Estimates, from a fitted model

For each compound: ML-estimated Debye temperature [kelvin]; ML-estimated thermal conductivity [W/(cm K)]; ML-estimated bulk modulus [GPa]
BaNi2S2.99Se0.01 is 290, 0.015, 51
Lu0.63Sc0.37MnSi (lutetium scandium manganese silicide) is 370, 0.037, 110
intermetallic ZrIrAl is 270, 0.12, 173
Te2FeCl is 200, 0.017, 34.6
CeGa3Mn2 is 310, 0.057, 83
Ca3GaSi (calcium gallium silicide) is 340, 0.013, 40.0
LaFePO0.87F0.13 (space group P4/nmm) is 360, 0.033, 99
intermetallic Re0.82Mo0.18 is 360, 0.28, 346